None of the values below was calculated or measured; each is a machine-learned estimate of what the named method would yield. Some random noise has been added.

If ML-r2SCAN meta-GGA is used for a layer of CuPd(110) on a substrate of delafossite-type PtCoO2(01-12) with a sheet density of 1.2e15 O atoms per cm² sandwiched between them (remark: not checked against measurements), the resulting relaxed film-substrate work of separation is 1.5 J/m^2.
Using ML-r2SCAN meta-GGA, we find that the relaxed film-substrate work of separation for In(101) on rock salt-type NaF(001) with 2.6e14 atoms/cm² of Si between them (remark: not checked against measurements) is 0.03 J/m^2.
With ML-r2SCAN+rVV10, the relaxed work of separation (cost per unit area of detaching the film, with the impurity on the more favourable face) for a layer of Rh(111) on a substrate of rock salt-type MgO(110) with 4.8e14 atoms/cm² of Si sandwiched between them (remark: this method failed a lab check: a work of adhesion's change between two substrates) is about 2.9 J/m^2.
The ML-r2SCAN meta-GGA functional places the work of separation (relaxed, with the impurity staying on whichever surface gives the lower energy) for a film of Ag(111) on rutile-type SnO2(100) with 1.2e15 atoms/cm² of B at the interface (remark: not checked against measurements) at 1.0 J/m^2.
Modelling Sb(0001)/C40-type TaSi2(10-11) with H at a coverage of 0.60 ML between film and substrate (remark: this method has passed no lab check, and failed one on pairs that react) with ML-r2SCAN+rVV10, one finds that the relaxed work of separation is 1.0 J/m^2.
For reference, the ML-r2SCAN meta-GGA work of adhesion (energy per area to part the interface into relaxed surfaces, leaving the impurity where the energy is lower) for the Ta(110)/orthorhombic perovskite-type YAlO3(100) interface after the addition of H at 0.90 monolayer coverage (remark: not checked against measurements) is about 1.3 J/m^2.
Property: interfacial work of separation; system: Cr(110) deposited over an amount of B equivalent to 2/3 ML on rock salt-type NaF(001) (remark: not checked against measurements); ML-r2SCAN meta-GGA value: 0.34 J/m^2.
The ML-r2SCAN meta-GGA result for the relaxed film-substrate work of separation of Sb(0001) on ζ-Fe2N-type W2C(111) with 7.5 atoms of C per square nanometre where the two meet (remark: not checked against measurements) is 0.3 J/m^2.
For the interface between Sn(100) and rock salt-type HfN(001) containing S at an areal density of 8.9 nm^-2 (remark: this method has passed no lab check, and failed one on pairs that react), we find the ML-r2SCAN+rVV10 work of adhesion (energy per area to part the interface into relaxed surfaces, leaving the impurity where the energy is lower) to be 1.1 J/m^2.
When an overlayer of Na(110) on N-terminated TaN(11-21) (ε-TaN type) with 2.9 atoms/nm² of H at the buried interface (remark: not checked against measurements) is treated with ML-r2SCAN meta-GGA, the work of separation is 1.11 J/m^2.
Using ML-r2SCAN+rVV10, we find that the relaxed adhesion energy (work per area to split the interface, minimized over which surface keeps the impurity) for the Cr(110)/HfO2(-111) (baddeleyite type) junction incorporating 5.7 atoms of S per square nanometre (remark: this method failed a lab check: a work of adhesion's change between two substrates) is about 0.6 J/m^2.
For a system consisting of fluorite-type SrF2(110) coated with Ir(111), with 4.3e14 atoms/cm² of S at the boundary (remark: not checked against measurements), the ML-r2SCAN meta-GGA relaxed film-substrate work of separation is 0.1 J/m^2.
Entry for Ir(001)/antifluorite-type Na2O(111) with Al at a coverage of 0.40 ML between film and substrate (remark: not checked against measurements): ML-r2SCAN meta-GGA relaxed separation work (lower of the values for leaving the impurity on the film or on the substrate) = 2.2 J/m^2.
The ML-r2SCAN+rVV10 number for the work of separation after relaxation of Al(111) bonded to TiSi2(010) (C49 type) with F at 12.8 atoms per nm² in between (remark: this method has passed no lab check, and failed one on pairs that react) is 0.6 J/m^2.
What does ML-r2SCAN meta-GGA give for the relaxed separation work of the interface between W(110) and andalusite-type Al2SiO5(001) containing 0.67 ML of F (remark: not checked against measurements)? 0.8 J/m^2.
Method: ML-r2SCAN meta-GGA; property: separation energy per unit area (after relaxation, impurity kept on the side that minimizes the energy); structure: the interface between Ir(111) and scheelite-type CaWO4(001) containing Cl at 2.4 atoms per nm² (remark: not checked against measurements); value: 0.1 J/m^2.
The ML-r2SCAN meta-GGA value of the relaxed adhesion energy (work per area to split the interface, minimized over which surface keeps the impurity) for a film of Ru(0001) on Ga-terminated 211 MAX-type Ti2GaC(0001) with B impurities at 5.3e14 cm⁻² at the interface (remark: not checked against measurements) is 3.5 J/m^2.
The impurity-modified work of separation obtained with ML-r2SCAN+rVV10 for Nb(110) on rock salt-type LiF(110) with 7.5 atoms/nm² of O where the two meet (remark: this method failed a lab check: a work of adhesion's change between two substrates) is 0.5 J/m^2.
